Properties predicted by machine learning for real and hypothetical materials (not first-principles results):

ML-r2SCAN+rVV10 run on CsS3Br2 in P-1 finished: mean electron effective mass = 1.47 electron masses